Compound & Method & Remark & Mass density (ρ) [g cm⁻³] \\
\hline
glassy PbO/In2O3-doped SiO2 (13.8 mol% PbO and 6.4 mol% In2O3) & ML-r2SCAN+rVV10 & a learned potential made the glass & 3.5 \\
glassy Sn0.63In0.2Ga0.17O1.815 & ML-r2SCAN+rVV10 & a learned potential made the glass & 6.5 \\